Read every value below as a machine-learned estimate of what the stated method would give, not as a calculation or measurement. Some random noise has been added.

Checked the ML-predicted r2SCAN relaxed separation work for a film of Cu(111) on rock salt-type TiN(110) with Zr at 7.9 atoms per nm² at the interface (remark: not checked against measurements) and got about 3.1 J/m².
The ML-predicted r2SCAN+rVV10 prediction for the relaxed work of adhesion of Mo2N(001) (anti-anatase structure) coated with Cu(001), with 5.5 atoms/nm² of H at the boundary (remark: this method has passed no lab check, and failed one on pairs that react) is 2.46 J/m2.
Estimated relaxed interfacial work of separation for the Rh(111)/orthorhombic perovskite-type SrHfO3(001) boundary decorated with B at 0.20 monolayer coverage (remark: not checked against measurements) (ML-predicted r2SCAN): 1.7 J/m².
Within the ML-predicted r2SCAN approximation, the relaxed separation work for the Au(111)-on-O-ended PdCoO2(0001) (delafossite structure) interface carrying a sheet density of 1.0e15 C atoms per cm² (remark: not checked against measurements) takes the value 0.5 J/m².
